compound  theory  remark  work of separation [J/m²]
LaScO₃ (001)/Pt₃Sn (111) interface  ML-r²SCAN+rVV10  this method failed a lab check  1.3